Estimates for ideal, clean interfaces

Compound & Functional & Remark & Work of separation [J/m2] \\
\hline
I4/mmm RbAgO(110) covered by P$\bar{3}$m1 SrMg$_2$Sb$_2$(10$\bar{1}$1) & estimated r2SCAN+rVV10 & - & 0.6 \\
P-3m1 CaO2H2(0001) on R-3 NaBiO3(0001) & estimated r2SCAN+rVV10 & - & 0.6 \\
Fm$\bar{3}$m LiCl(100) covered by P4/mmm K$_2$PdCl$_4$(001) & estimated r2SCAN+rVV10 & - & 0.2 \\
Pnma SrH$_2$(100) covered by C2/m Sb$_2$AsS$_2$(20$\bar{1}$) & estimated r2SCAN+rVV10 & - & 0.5 \\
Ibam Ba$_2$ZnBi$_2$(010) covered by P4/nmm Ba$_2$OTe(001) & estimated r2SCAN+rVV10 & - & 0.6 \\
Cmcm BaPd(010) covered by P6$_3$/mmc Tc(0001) & estimated r2SCAN+rVV10 & - & 1.9 \\
Pnma BaCO$_3$(001) covered by Pmmn Cu$_3$Sn(001) & estimated r2SCAN+rVV10 & this method failed a lab check: work of separation & 0.5 \\
P4$_1$2$_1$2 TeO$_2$(101) covered by Pnnm CaBr$_2$(110) & estimated r2SCAN+rVV10 & - & 0.3 \\
Pm$\bar{3}$n Nb$_3$Au(100) covered by P4/mmm BaNb$_4$O$_6$(100) & estimated r2SCAN+rVV10 & - & 3.1 \\
P4/nmm Ta$_2$Se(001) covered by Fm$\bar{3}$m Th(100) & estimated r2SCAN+rVV10 & - & 1.4 \\
Pm$\bar{3}$m Ba$_3$SnO(110) covered by Pnma Ru$_2$Si(010) & estimated r2SCAN+rVV10 & - & 1.4 \\
Pnma Sn$_2$S$_3$(001) covered by P4$_2$/mnm TaO$_2$(110) & estimated r2SCAN+rVV10 & this method failed a lab check: work of separation & 0.7 \\
Pnna BiNbO$_4$(010) covered by Cm ScAl$_3$N$_4$(010) [wurtzite (11-20)] & estimated r2SCAN+rVV10 & - & 1.6 \\
Fm$\bar{3}$m Al(111) covered by Pnma NiSi(111) & estimated r2SCAN+rVV10 & - & 3.1 \\
Pnnm InS(010) covered by Fm$\bar{3}$m K$_2$Se(111) & estimated r2SCAN+rVV10 & - & 0.3 \\
R$\bar{3}$ MgPSe$_3$(0001) covered by P6$_3$/mmc Ta$_3$AlC$_2$(0001) & estimated r2SCAN+rVV10 & this method failed a lab check: work of separation & 2.4 \\
P2$_1$/c As$_2$Se$_3$(010) covered by P6/mmm VB$_2$(10$\bar{1}$1) & estimated r2SCAN+rVV10 & this method failed a lab check: work of separation & 0.5 \\
Im$\bar{3}$m Li(110) covered by I4/mmm NbGa$_3$(112) & estimated r2SCAN+rVV10 & - & 1.9 \\
P4/nmm ZrSiS(001) on Cmcm CrB(010) & estimated r2SCAN+rVV10 & - & 2.3 \\
F$\bar{4}$3m BN(110) covered by Fm$\bar{3}$m ThN(110) & estimated r2SCAN+rVV10 & this method failed a lab check: work of separation & 2.1 \\
Im-3m Cs(100) on Fm-3m Na2Te(111) & estimated r2SCAN+rVV10 & this method failed a lab check: work of separation & 0.2 \\
Immm Ti$_3$B$_4$(001) covered by C2/m CuAl(10$\bar{1}$) & estimated r2SCAN+rVV10 & - & 3.1 \\
P$\bar{3}$1c Ti$_3$O(0001) covered by P6$_3$/mmc Zr$_2$InN(0001) & estimated r2SCAN+rVV10 & - & 4 \\
P4/mmm TiAl(110) covered by Fm$\bar{3}$m TaN(100) & estimated r2SCAN+rVV10 & - & 2.7 \\